Machine-learning estimates, not calculations

With ML-predicted HSE06, we obtain for Fe on Hf's site next to Na on Hf's site in HfO2 (Pca21) a pairing energy (Fe_Hf′ + Na_Hf′ -> (Fe_Hf-Na_Hf)′′, energy released on pairing) of 0.53 eV.

Calculations on Si at the Ti position neighboring Zr at the Ti position (Si_Ti–Zr_Ti) in rutile TiO2 (P42/mnm, no. 136) with ML-predicted HSE06 yield a pairing energy (neutral defects, energy released on pairing) of -0.03 eV.

With ML-HSE06, we obtain for Ti at the Zr position neighboring Be at an interstitial site (Ti_Zr–Be_i) in m-ZrO2 a pairing energy (neutral defects, energy released on pairing) of 1.39 eV.

Calculations on C on O's site next to W on Sn's site in α-SnO (P4/nmm) with ML-HSE06 yield a pairing energy (Fermi energy at mid-gap, energy released on pairing) of 0.63 eV.